Surrogate-model predictions

SiC (F-43m), Sn migration by the vacancy mechanism, 3C, on C's site, paired with a vacancy of C, charge +2 / ML-HSE06 / migration barrier: 7.32 eV